# Estimates from a network trained on simulations for real and hypothetical materials (not calculations)

Ni4B3 in contact with InGaAs2(001) | ML-r2SCAN with HSE06 band edges (remark: this method failed a lab check) | n-type SBH -0.02 eV